Machine-learning estimates, not calculations

2H-AlN, Li at a site normally held by Al as a nearest neighbour of As on the N sublattice by ML-estimated HSE06 -> stabilization energy of the pair in As_N(+3) + Li_Al(+1) → As_N–Li_Al(+4) 5.48 eV
silicon, Mg on the Si sublattice and one P atom in place of a host Si atom side by side by ML-predicted HSE06 (remark: shallow levels aren't counted) -> E(0/-1) − E_VBM 0.32 eV
4H-SiC (P63mc), Co at a site normally held by C as a nearest neighbour of one O atom in place of a host C atom by estimated HSE06 (remark: shallow levels aren't counted) -> transition level above valence band (+3/+2) 0.38 eV
TiO2 (I41/amd), W migration by the interstitial mechanism, anatase, charge +2 by surrogate r2SCAN -> rate-limiting migration barrier 1.73 eV
GeO2 (P3121), interstitial molybdenum diffusion, α-quartz, charge 0 by ML-estimated r2SCAN -> migration energy 1.3 eV
monoclinic HfO2, H at an interstitial site paired with Te at a site normally held by O at nearest-neighbour distance by estimated HSE06 (remark: shallow levels aren't counted) -> +7/+5 thermodynamic level (from VBM) 0.68 eV
hexagonal La2O3 (P-3m1), In_La substitutional defect and a single Y atom replacing La on neighbouring sites by ML-estimated HSE06 -> binding energy for all-neutral constituents 0.13 eV
beta-Ga2O3 (C2/m), lanthanum in place of one gallium atom paired with substitutional lanthanum on the gallium sublattice by ML-predicted HSE06 -> binding energy (positive if they attract) (La_Ga(0) + La_Ga(+1) → La_Ga–La_Ga(+1)) 0.18 eV
MgO, vacancy-assisted K on Mg sites (with V_Mg) with charge -3, rock-salt by ML-estimated HSE06 -> long-range migration barrier 2.34 eV
bixbyite In2O3, Mo on In's site next to Y on In's site by ML-predicted HSE06 (remark: shallow levels aren't counted) -> location of ε(+2/+1) above the valence band edge 2.36 eV
alpha-Al2O3 (R-3c), interstitial Cu next to interstitial Ni by estimated HSE06 -> binding energy of the neutral pair 1.17 eV
hafnon, HfSiO4, substitutional La on the Hf site next to one As atom in place of a host O atom by ML-predicted HSE06 -> binding energy of the pair in charge state +5 1.79 eV
HfZrO4 (Pc), interstitial C and N at a site normally held by O on neighbouring sites, an ordered alloy by ML-HSE06 (remark: shallow levels aren't counted) -> ε(-1/-3) referenced to the valence band edge 4.16 eV
wurtzite ZnO, vacancy of O next to interstitial Co by ML-estimated HSE06 -> complex binding energy with E_F at mid-gap -0.37 eV
InGaAs2 (P-4m2), diffusing Ru interstitials carrying total charge +1, ordered zinc-blende by ML-predicted r2SCAN -> energy barrier for diffusion (excluding formation) 0.55 eV
ZrSiO4 (I41/amd), Ca_Si-Ga_Zr pair by ML-predicted HSE06 -> pair binding energy (Ca_Si(+2) + Ga_Zr(0) → Ca_Si–Ga_Zr(+2)) 1.32 eV